Learned estimates of DFT results for real and hypothetical materials (not first-principles results):

Si in dilute solid solution in Ir in Fm-3m, #225 was studied in ML-r2SCAN, where its heat of solution from its element equals -0.43 eV.

Within ML-r2SCAN, Dy3Sc2CoSi2Ge13Rh5 in Amm2, #38 is found to have an energy of formation of -0.63 eV per atom.

LaPaTe4 in R-3m was studied in ML-r2SCAN+rVV10, where its predicted band gap equals 0.66 eV.

The (0001) surface plane of CuHfO3 in P63/mmc, #194 was studied in an ML model of the study of adsorption in HSE06 (starting from r2SCAN's structures), where its adsorption energy of O by HSE06 equals 3.45 eV.